# Neural-network predictions for possibly hypothetical materials (not simulated directly)

ML-r2SCAN+rVV10 gives BiSc3Te6 in Cm, monoclinic an electron effective mass of 0.77 electron masses.
ML-r²SCAN predicts that Na2(CO3)Pd2 in Pbcn, orthorhombic has an electron effective mass of 1.21 electron masses.
ML-r²SCAN gives Cu4GeP8 in I41/a, tetragonal an electron effective mass of 0.42 electron masses.
ML-r2SCAN+U+rVV10 gives RbTlMnCl4 in P21/m, monoclinic an electron effective mass of 1.15 electron masses.
ML-r²SCAN predicts that Rb3AuF6 in P4/mnc, tetragonal has an electron effective mass of 3.7 electron masses.
ML-r2SCAN+rVV10 gives C12F7NO3 in C2, monoclinic an electron effective mass of 5.8 electron masses.
ML-r2SCAN+U gives RaSr2Ti2CrO9 in P-1, triclinic an electron effective mass of 0.82 electron masses.
ML-r2SCAN+rVV10 gives Ba4AgAlS6 in P21/c an electron effective mass of 0.84 electron masses.
ML-r2SCAN+rVV10 predicts that AgBiMgCl6 in P-1, triclinic has an electron effective mass of 1.19 electron masses.
ML-r2SCAN+U+rVV10 predicts that Cs3Ni4Ir3ICl19 in Cm, monoclinic has an electron effective mass of 16.3 electron masses.
ML-r2SCAN+U gives SrCaAlNbO6 in Pc, monoclinic an electron effective mass of 2.00 electron masses.
ML-r2SCAN+rVV10 gives InAsS4 in C2/m, monoclinic an electron effective mass of 0.50 electron masses.
ML-r2SCAN+rVV10 predicts that K2LaSb4O12Cl in R-3, rhombohedral has an electron effective mass of 0.50 electron masses.
ML-r²SCAN predicts that Ag4ZnP12 in P21, monoclinic has an electron effective mass of 0.61 electron masses.
ML-r2SCAN+rVV10 gives CsPdC2 in R-3m, rhombohedral an electron effective mass of 0.59 electron masses.
ML-r²SCAN predicts that Y9Tl6B5P4N6O15 in Cm has an electron effective mass of 0.50 electron masses.